Estimated by a model fitted to DFT

Formula  Case  Method  Migration barrier [eV]
rock-salt MgO  Lu_Mg with a neighbouring V_Mg, q = -1  ML-r2SCAN  3.02